Estimated by a model fitted to DFT

When tetragonal CuAu(001)/cubic NbRuSb(100) is calculated with surrogate r2SCAN+rVV10 (remark: this method failed a lab check: work of separation), the ideal work of separation (W<sub>sep</sub>) is 2.93 J/m^2.
We ran surrogate r2SCAN+rVV10 on Fd-3m SrPd2(111) on Fm-3m NdS(100) and found that its ideal work of separation (W<sub>sep</sub>) is 1.28 J/m^2.
When a film of Sc(0001) on Al<sub>2</sub>O<sub>3</sub>(11−20) (corundum type) is calculated with surrogate r2SCAN+rVV10 (remark: this method failed a lab check: a work of adhesion's change between two substrates), the separation work is 2.31 J/m^2.
We ran surrogate r2SCAN+rVV10 on Pnma PtGe(011) on Im-3m Na(100) and found that its ideal work of separation (W<sub>sep</sub>) is 1.57 J/m^2.